Y2Bi4O9 (P-1) by ML-r²SCAN -> electronic polarisability 35.0 Å³ per formula unit
K3(B12H12)I (P1) by ML-HSE -> electronic polarisability 33.3 Å³ per formula unit
ilmenite-type MgMnO3 by ML-HSE -> electronic polarisability 6.46 Å³ per formula unit
ZrSbO4 (Cm) by ML-r²SCAN -> electronic polarisability 10.6 Å³ per formula unit
RbLuO2 (R-3m) by ML-r2SCAN and r2SCAN+rVV10 -> electronic polarisability 7.0 Å³ per formula unit
Sc2Ge2O7 (P43212) by ML-r²SCAN -> electronic polarisability 14.6 Å³ per formula unit
Nb2BiB3O11 (I41/amd) by ML-r²SCAN -> electronic polarisability 23.4 Å³ per formula unit
TaBiO4 (I41/amd) by ML-r²SCAN -> electronic polarisability 12.1 Å³ per formula unit
ZrNb2Pt4Sb4 (I-42m) by ML-HSE -> electronic polarisability 50.1 Å³ per formula unit
Fe3O2(RuO3) (Pbam) by ML-HSE -> electronic polarisability 15.7 Å³ per formula unit
MgBiO(AsO4) (Cc) by ML-r2SCAN+U and HSE06 -> electronic polarisability 12.0 Å³ per formula unit
Ca7MgSc8O20 (P4/mmm) by ML-HSE -> electronic polarisability 48.1 Å³ per formula unit
Rb3Co(CN)6 (P21/c) by ML-HSE -> electronic polarisability 22.3 Å³ per formula unit
Ba4Zn3Bi4Se6S7 (R-3m) by ML-r2SCAN and r2SCAN+rVV10 -> electronic polarisability 85 Å³ per formula unit
Hg2SnF8 (R-3m) by ML-HSE -> electronic polarisability 13.1 Å³ per formula unit
Ni2Ga2O5 (C2/m) by ML-HSE -> electronic polarisability 11.0 Å³ per formula unit